Estimated by a model fitted to DFT

Calculations on B on Zr's site next to In on Zr's site in HfZrO4 in Pc (an ordered alloy) with surrogate HSE (remark: shallow levels aren't counted) yield a (2−/4−) defect level above the top of the valence band of 5.41 eV. Calculations on a Cl–S defect pair (Cl_i–S_Ge) in diamond-cubic Ge with estimated HSE (remark: shallow levels aren't counted) yield a (+/0) defect level above the top of the valence band of 0.66 eV. With ML-predicted HSE, we obtain for a N–N defect pair (N_i–N_O) in o-HfO2 in Pca21, No. 29 a pair binding energy (positive means attraction) for Fermi energy at mid-gap of 0.28 eV. With ML-estimated HSE, we obtain for a vacancy–Al defect pair (Va_W–Al_W) in 2H-WSe2 a pair binding energy (positive means attraction) for neutral pair from neutral constituents of 1.34 eV. With estimated r²SCAN, we obtain for diffusion of interstitial Sn in orthorhombic YF3 (2+ charge state) a migration barrier of 1.39 eV. With estimated HSE, we obtain for a H–Sb defect pair (H_i–Sb_C) in 4H-SiC a pair binding energy (positive means attraction) for Fermi energy at mid-gap of 0.48 eV. With ML-HSE, we obtain for a Sb–La defect pair (Sb_Al–La_Al) in corundum (Al2O3) (remark: shallow levels aren't counted) a (0/2−) defect level above the top of the valence band of 6.8 eV. Calculations on a Si–Mn defect pair (Si_Ga–Mn_Ga) in InGaZnO4 in P2/m, No. 10 (long-range-ordered alloy) with ML-HSE yield a pair binding energy (positive means attraction) for (Mn_Ga-Si_Ga)^+ from Mn_Ga^0 + Si_Ga^+ of 0.15 eV. With ML-predicted r²SCAN, we obtain for diffusion of the P_Cu-Va_Cu complex in fcc Cu a migration barrier of 0.88 eV. Calculations on an In–Ag defect pair (In_Mg–Ag_Mg) in periclase (MgO) with ML-predicted HSE yield a pair binding energy (positive means attraction) for Fermi energy at the valence band edge of -0.38 eV. With ML-estimated HSE, we obtain for a vacancy of Ga next to a vacancy of Ga in wurtzite GaN in P63mc a pair binding energy (positive means attraction) for neutral pair from neutral constituents of 1.22 eV. Calculations on a H–Mg defect pair (H_i–Mg_Zn) in zinc-blende ZnSe with ML-HSE yield a pair binding energy (positive means attraction) for neutral pair from neutral constituents of 0.06 eV.